Output of a DFT surrogate for possibly hypothetical materials (not first-principles results).

| Formula | Space group | Functional | Minimum unscreened plasma energy over polarizations [eV] |
|---|---|---|---|
| MgSc2 | No. 10 | ML-r2SCAN | 1.84 |